Estimated by a model fitted to DFT

P63/mmc Co(10-11) on Fdd2 Y3Ge5(010) by ML-predicted r2SCAN+rVV10 => work of separation W_sep 2.9 J/m2
P63/mmc La(0001) on P42/mnm RuO2(110) by ML-predicted r2SCAN+rVV10 => work of separation W_sep 4.8 J/m2
I4/mcm TiSb2(110) on I4/mmm Pt2Si(100) by ML-predicted r2SCAN+rVV10 => work of separation W_sep 2.3 J/m2
Ni₃Ge(111) (Pm3̄m)/TbHg(100) (Pm3̄m) stack by ML-predicted r2SCAN+rVV10 => work of separation W_sep 3.2 J/m2